formula; method; remark; formation energy [eV per atom]
amorphous Hf39Si24Ge21Al16 oxide; ML-r²SCAN+rVV10; a learned potential made the glass; -3.00
Ca41W13Si32P14 glass (at.%); ML-r2SCAN meta-GGA; a learned potential made the glass; -0.34